Ca₇InSnAs₇ (space group P1̄) by ML-r2SCAN meta-GGA → predicted minimum direct energy gap 1.0 eV
Si14H15Ir3O4S (space group P-1) by ML-HSE06 hybrid DFT → predicted minimum direct energy gap 2.9 eV
SrBe₂AlFeCu₅O₉ (space group R3) by ML-r2SCAN meta-GGA → predicted minimum direct energy gap 0.8 eV
Rb₃LaBi₂Se₆ (space group C2/m) by ML-r2SCAN+rVV10 → predicted minimum direct energy gap 2.5 eV
AgHgI3 (space group Cmc21) by ML-r2SCAN+rVV10 → predicted minimum direct energy gap 1.5 eV
CrTaO₄F₃ (space group Cc) by ML-HSE06 hybrid DFT → predicted minimum direct energy gap 3.9 eV
Cs₂₁NbGa₇F₄₇ (space group Fm3̄m) by ML-HSE06 hybrid DFT → predicted minimum direct energy gap 6.2 eV
Sc3WO6 (space group R-3) by ML-GW (G₀W₀@r2SCAN) → predicted minimum direct energy gap 2.6 eV